Estimates for ideal, clean interfaces

Crystal; Theory; Ideal work of separation [J/m2]
Fm-3m BaS(100) on Fm-3m BaTe(100); ML-estimated r2SCAN+rVV10; 0.34
Fd-3m LaRu2(111) on I4/mmm ZrAl3(001); ML-estimated r2SCAN+rVV10; 2.71
I4/mmm TiAl₃ (001) on top of R-3m LiPb (10-11); ML-estimated r2SCAN+rVV10; 1.86
Cmcm LaRh(010) on P6/mmm NdGa2(10-11); ML-estimated r2SCAN+rVV10; 1.86